According to ML-r²SCAN+rVV10 with HSE06 band edges, a substitutional N impurity at the S site in ordered CdTe$_{0.75}$S$_{0.25}$ (space group Pmm2) (remark: further charges may be stable) has a transition level above valence band (0/-1) of 0.03 eV.
At the ML-r²SCAN+rVV10 with HSE06 band edges level, Ag vacancy in AgAlTe2 (space group I-42d) (remark: further charges may be stable) shows a transition level above valence band (0/-1) of 0.06 eV.